# Machine-learning estimates for known or invented materials (not first-principles results)

interface of In<sub>0.5</sub>Al<sub>0.5</sub>As<sub>0.375</sub>P<sub>0.625</sub> with AlGaAs (6.25% Al) grown on GaAs(110) | ML-HSE06+SOC (remark: this method failed a lab check) | valence band offset E<sub>v</sub>(In<sub>0.5</sub>Al<sub>0.5</sub>As<sub>0.375</sub>P<sub>0.625</sub>) − E<sub>v</sub>(Al<sub>0.0625</sub>Ga<sub>0.9375</sub>As) -0.41 eV
BP (P6<sub>3</sub>mc, #186), Si-for-P substitution (Si<sub>P</sub>), in the growth limit that most favours this defect | ML-r²SCAN with HSE06 band edges (remark: further charges may be stable) | formation energy with the Fermi level at midgap 0.59 eV
Ra4CaSn3O12 (Im-3m) | ML-r²SCAN | estimated band gap 0.00 eV
Ga<sub>3</sub>Ge (I4/mcm, #140), (112) face | an ML model of the study of adsorption in HSE06 (starting from r²SCAN's structures) | HSE06 adsorption energy of CO -0.22 eV
amorphous Si10Se33Te57 | ML-r²SCAN with HSE06's shift (remark: a learned potential made the glass; this method failed a lab check) | estimated band gap energy by the Tauc method 0.74 eV
Ti<sub>2</sub>MnN<sub>4</sub> (I-42m, #121), N vacancy hopping, path: the easiest | ML-r²SCAN on a learned potential's paths | activation energy for migration 1.34 eV
Y<sub>2</sub>GaN (Cmcm, #63), neutral Ga vacancy (V<sub>Ga</sub>), Ga-rich limit | ML-r²SCAN | energy of formation 1.99 eV
AuAl<sub>2</sub> (111)/InSe monolayer | ML-r²SCAN+rVV10 | energy per unit area to separate the interface into unrelaxed slabs 0.50 J/m²